Approximate values from a learned model for possibly hypothetical materials (not first-principles results).

According to ML-DFT-r2SCAN, Lu$_{5}$CrAuO$_{12}$ [Pc] has a modulus of rigidity of 56 GPa.
At the ML-DFT-r2SCAN level, Y$_{2}$Pt$_{2}$Si [C2/c] shows an estimated band-gap energy of 0.0 eV.
At the ML model of a learned potential level, non-crystalline Ga–Ge–As–Se (19 at.% Ga, 13 at.% Ge, 22 at.% As and 46 at.% Se) shows a specific mass of 4.6 g cm⁻³.
According to ML-HSE06 + SOC, the InGaAs (In content 31.25%)–InAlAs (In content 62.5%) heterointerface grown on In$_{0.375}$Al$_{0.625}$As(001) (remark: this method failed a lab check) has a valence-band edge of In$_{0.3125}$Ga$_{0.6875}$As above that of In$_{0.625}$Al$_{0.375}$As of 0.1 eV.
According to ML-DFT-r2SCAN, Ca$_{3}$GaN$_{3}$ [P6$_{3}$/m] (temp. 300 K) has a monoisotopic lattice thermal conductivity of 8 W/m-K.
At the ML-DFT-HSE06 level, Hf2Mn3ReF18 [Pbcm] shows an ε$_{∞}$ of 2.2.
At the ML-r2SCAN+rVV10 level, non-crystalline Ba–Sb (18 at.% Ba and 82 at.% Sb) (remark: a learned potential made the glass) shows an energy of formation from the elements of -0.3 eV atom⁻¹.
At the ML-HSE06 with spin-orbit coupling where it matters, over all directions level, C$_{4}$H$_{9}$N$_{9}$O$_{5}$ [P$\bar{1}$] shows an electron effective mass m* of 11 m₀.